Machine-learning estimates, not calculations

surrogate HSE06 predicts that Te on N's site next to interstitial Cr in Si2N2O in Cmc21 has a binding energy (positive if they attract) (Fermi level at the valence band's top) of -1.56 eV. surrogate HSE06 predicts that N on S's site next to N on S's site in zinc-blende ZnS in F-43m has a binding energy (positive if they attract) (between neutral defects) of 1 eV. ML-predicted HSE06 predicts that the complex formed by an In-on-Ge substitution and a Ge vacancy in tetragonal germanium dioxide has a binding energy (positive if they attract) (In_Ge(-1) + v_Ge(-3) → In_Ge–v_Ge(-4)) of -0.46 eV. estimated HSE06 gives the complex formed by a Mn-on-Zn substitution and a Si-on-Ga substitution in monoclinic IGZO (InGaZnO₄) in P2/m, monoclinic (long-range-ordered alloy) a binding energy (positive if they attract) (Mn_Zn(+2) + Si_Ga(+1) → Mn_Zn–Si_Ga(+3)) of -0.55 eV. ML-HSE06 gives the complex formed by a C-on-N substitution and interstitial C in gallium nitride (GaN) a binding energy (positive if they attract) (C_N(0) + C_i(+2) → C_N–C_i(+2)) of 2.22 eV. surrogate HSE06 gives Sb on Ga's site next to Ta on Ga's site in beta-Ga2O3 in C2/m a binding energy (positive if they attract) (between neutral defects) of 0.27 eV. estimated HSE06 predicts that Ti on Hf's site next to interstitial Co in HfO2 in Pca21 has a binding energy (positive if they attract) (Fermi level at the host's own trapped hole's level) of 0.26 eV. estimated HSE06 predicts that the complex formed by an Ag-on-Mg substitution and a B-on-Mg substitution in magnesium oxide (MgO) has a binding energy (positive if they attract) (Ag_Mg(+1) + B_Mg(+1) → Ag_Mg–B_Mg(+2)) of 0.4 eV. estimated HSE06 predicts that the complex formed by a Ca-on-La substitution and a W-on-La substitution in hexagonal lanthanum oxide has a binding energy (positive if they attract) (between neutral defects) of 3.88 eV. surrogate HSE06 gives the complex formed by a Cd-on-Zr substitution and a Mg-on-Zr substitution in monoclinic zirconia a binding energy (positive if they attract) (Cd_Zr(0) + Mg_Zr(+1) → Cd_Zr–Mg_Zr(+1)) of 0.86 eV. ML-predicted HSE06 gives the complex formed by a Fe-on-In substitution and an In vacancy in indium phosphide (InP) a binding energy (positive if they attract) (Fe_In(0) + v_In(-1) → Fe_In–v_In(-1)) of 0.22 eV. ML-HSE06 predicts that the complex formed by a Be-on-Al substitution and a Hf-on-Al substitution in sapphire (alumina) has a binding energy (positive if they attract) (between neutral defects) of 6.43 eV.